{"compound": "RbGaPdH6", "space_group": "P312", "method": "ML-r²SCAN shifted to the HSE06 gap + spin-orbit coupling", "refractive index at 589 nm (across c)": 2.13}
{"compound": "Ac3Li3PaTe8", "space_group": "#166", "method": "ML-r²SCAN+rVV10 shifted to the HSE06 gap", "refractive index at 589 nm (across c)": 2.70}
{"compound": "CaSe4Y2", "space_group": "#122", "method": "ML-r²SCAN+rVV10 shifted to the HSE06 gap", "refractive index at 589 nm (across c)": 2.95}
{"compound": "B6O12Pb2Sr", "space_group": "#167", "method": "ML-r²SCAN shifted to the HSE06 gap", "refractive index at 589 nm (across c)": 1.81}
{"compound": "Mg7CoMo16O32", "space_group": "I-42m", "method": "ML-r²SCAN+U shifted to the HSE06 gap", "refractive index at 589 nm (across c)": 2.28}
{"compound": "As2Be4Te", "space_group": "#137", "method": "ML-r²SCAN+rVV10 shifted to the HSE06 gap", "refractive index at 589 nm (across c)": 3.26}
{"compound": "Br2H2Zn", "space_group": "#131", "method": "ML-r²SCAN+rVV10 shifted to the HSE06 gap", "refractive index at 589 nm (across c)": 1.78}
{"compound": "CdGa4OS6", "space_group": "#186", "method": "ML-r²SCAN shifted to the HSE06 gap", "refractive index at 589 nm (across c)": 2.36}